Rough figures, taken from calculations and perturbed at random

approximate r2SCAN gives the interstitial Sb atom [+3] in crystalline InGaZnO4, with Ga and Zn ordered in rows (remark: In r2SCAN a form with the displaced host atom further from the guest, or the host further rearranged, lies up to 0.3 eV below the lowest compact form) a long-range migration barrier (along [0 1 0]) of 1.43 eV. approximate r2SCAN predicts that Sc migration by the vacancy mechanism in AlN in P63mc (wurtzite, on Al's site, paired with a vacancy of Al, charge -3) has an activation energy for migration (within the (0 0 1) plane) of 2.67 eV. approximate r2SCAN predicts that mobile interstitial Hf, q = +4 in LaAlO3 (rhombohedral) (remark: In r2SCAN a form with the displaced host atom further from the guest, or the host further rearranged, lies up to 0.5 eV below the lowest compact form) has an activation energy for migration (in all three dimensions) of 3.33 eV. approximate HSE06 gives the 0 state of interstitial Ge in Cu2O (cuprite) (remark: The lowest form's or the saddle's largest moves, in the smaller cell and then in HSE06, add up to over 0.8 Å, so HSE06's value is less sure) a kinetic barrier to long-range diffusion (in all three dimensions) of 0.21 eV. approximate r2SCAN predicts that the C interstitial, q = 0 in ZnTe (zinc-blende) has a migration energy (in all three dimensions) of 0.95 eV. approximate r2SCAN predicts that the interstitial N atom in charge state -1 in zinc-blende GaAs has a rate-limiting migration barrier (in all three dimensions) of 1.73 eV. approximate r2SCAN gives Cl_O + V_O complex with charge +3 in ZrSiO4 (zircon-type) an activation energy for migration (in all three dimensions) of 3.68 eV. approximate r2SCAN gives the +2 state of interstitial Ge in SnO in P4/nmm (tetragonal) a migration barrier (within the (0 0 1) plane) of 1 eV.